Properties predicted by machine learning for possibly hypothetical materials (not calculations)

Calculations on a dilute S solute in Zn (space group Im-3m) with ML-r2SCAN meta-GGA yield a ΔH_sol (elemental solute reference) of 0.7 eV. With ML-r2SCAN meta-GGA, we obtain for SAuO2 (space group C2/c) a static relative permittivity of 6.4. Calculations on non-crystalline Ge0.52Al0.4Y0.08O1.46N0.2 with an ML model of a learned potential yield a volumetric mass density of 3.7 g/cm3. Calculations on chromium (110)/potassium bromide (001) with ML-r²SCAN+rVV10 (remark: this method failed a lab check) yield an interfacial work of separation of 0.5 J/m^2. Calculations on scandium trialuminide (111)/molybdenum monoboride (110) with ML-r²SCAN+rVV10 (remark: this method failed a lab check) yield an interfacial work of separation of 3.1 J/m^2. With ML-r²SCAN with HSE06's shift, we obtain for amorphous As24Ge10Sb5Se61 (remark: a learned potential made the glass; this method failed a lab check) an estimated band gap energy by the Tauc method of 1.6 eV. With ML-r²SCAN+rVV10, we obtain for Y3MgAlSe7 (space group P6_3) an incompressibility of 57 GPa. Calculations on amorphous As49In6Hf6Se39 with ML-r²SCAN+rVV10 (remark: a learned potential made the glass) yield a volumetric mass density of 5.1 g/cm3.